These calculated values have been blurred a little, so none is exact

HfO2 (Pca21), aluminum in place of one hafnium atom next to a V_O vacancy by approximate HSE06 → binding energy of the complex formed via Al_Hf(-1) + v_O(0) → Al_Hf–v_O(-1) 0.59 eV